{"formula": "Ca3Ag4Cu4", "sg": "Cmmm", "xc": "ML-r2SCAN", "estimated band gap [eV]": 0.00}
{"formula": "Ag2CeO3", "sg": "C2/m", "case": "(100) surface", "xc": "ML-r2SCAN", "ionization potential [eV]": 5.35}
{"formula": "Sc3La6Sb8P", "sg": "I4_1/amd", "xc": "ML-r2SCAN+rVV10", "estimated band gap [eV]": 0.00}
{"formula": "orthorhombic Cd2GeAs4 (100) with a hexagonal AgCoO2 (0001) overlayer", "xc": "ML-r2SCAN+rVV10 with HSE06 band edges", "valence offset (film less substrate) [eV]": -1.00}
{"formula": "Ba5Br2Cl3F25", "sg": "C2", "case": "F–Ba antisite pair, charge: 0", "xc": "ML-r2SCAN", "energy to exchange two nearby atoms [eV]": 2.52}
{"formula": "glassy W79As13Ge8", "xc": "ML-r2SCAN+rVV10", "remark": "a learned potential made the glass", "formation energy [eV/atom]": 0.34}
{"formula": "TiZrYN2", "sg": "P-3m1", "case": "(10-13) surface", "xc": "ML-r2SCAN+rVV10", "surface energy [J/m²]": 1.80}
{"formula": "Fm-3m Cu(111) on R-3c AlF3(10-11)", "xc": "ML-r2SCAN+rVV10 with HSE06 band edges", "remark": "this method failed a lab check", "electron barrier [eV]": 2.88}
{"formula": "β-Al1.5In0.25Ga0.25O3/β-AlIn0.25Ga0.75O3 on β-Ga2O3(010)", "xc": "an ML model of a dielectric-dependent hybrid+SOC", "remark": "this method failed a lab check", "electron barrier from the first layer into the second [eV]": -0.35}
{"formula": "Sb43S32Ge25 glass", "xc": "ML-r2SCAN+rVV10", "remark": "a learned potential made the glass", "formation energy [eV/atom]": -0.03}
{"formula": "FeInLa2Sr2", "sg": "Immm", "xc": "ML-r2SCAN", "energy of formation [eV per atom]": -0.08}
{"formula": "Al2O3-HfO2 glass (molar ratio 92.3:7.7)", "xc": "ML-r2SCAN with HSE06's shift", "remark": "a learned potential made the glass; this method failed a lab check", "estimated Tauc gap [eV]": 5.77}
{"formula": "cubic ZnGa2O4 (100) with a cubic SrTiO3 (110) overlayer", "xc": "ML-r2SCAN+rVV10 with HSE06 band edges", "valence offset (film less substrate) [eV]": 0.80}
{"formula": "Bi (0001) bonded to rock salt-structured HfC (110)", "xc": "ML-r2SCAN+rVV10", "remark": "this method failed a lab check", "work of separation [J/m²]": 1.89}
{"formula": "orthorhombic InS (010) with an orthorhombic LaAsTe (100) overlayer", "xc": "ML-r2SCAN+rVV10 with HSE06 band edges", "valence offset (film less substrate) [eV]": 1.40}
{"formula": "a-Si0.91La0.09OxNy (N/(N+O) = 0.07)", "xc": "ML-r2SCAN with HSE06's shift", "remark": "a learned potential made the glass; this method failed a lab check", "estimated Tauc gap [eV]": 6.17}
{"formula": "orthorhombic SrZrO3 (010)/hexagonal Si3N4 (10-10) interface", "xc": "ML-r2SCAN+rVV10", "remark": "this method failed a lab check", "work of separation [J/m²]": 2.52}
{"formula": "In2O3–Ga2O3–SnO2–WO3 glass (47.9 mol% In2O3, 17.4 mol% Ga2O3, 21.5 mol% SnO2, 13.2 mol% WO3)", "xc": "ML-r2SCAN+rVV10", "remark": "a learned potential made the glass", "density [g/cm³]": 6.61}
{"formula": "amorphous Si61La28Mg5K6 oxide", "xc": "ML-r2SCAN+rVV10", "remark": "a learned potential made the glass", "Young's modulus [GPa]": 68}
{"formula": "Al2In5Ti4", "sg": "P2/m", "xc": "ML-r2SCAN", "shear modulus [GPa]": 63}
{"formula": "monoclinic HfTe3 (001)/orthorhombic Sr2GeSe4 (010)", "xc": "ML-r2SCAN+rVV10 with HSE06 band edges", "remark": "this method failed a lab check", "electron barrier [eV]": 2.31}
{"formula": "Ni2GaSn", "sg": "Pmn21", "case": "(100) surface", "xc": "ML-r2SCAN+rVV10", "work function [eV]": 4.62}
{"formula": "In2O3-MgO glass (molar ratio 94.2:5.8)", "xc": "ML-r2SCAN", "remark": "a learned potential made the glass", "static dielectric constant": 15.9}
{"formula": "PmPd2In", "sg": "Fm-3m", "case": "(311) surface", "xc": "ML-r2SCAN", "surface energy [J/m²]": 1.15}